Estimated by a model fitted to DFT

formula  method  remark  ideal work of separation (W_sep) [J/m^2]
interface between TiAl (101) and MoO₂ (010)  ML-estimated r2SCAN+rVV10  this method has passed no lab check, and failed one on pairs that react  3.6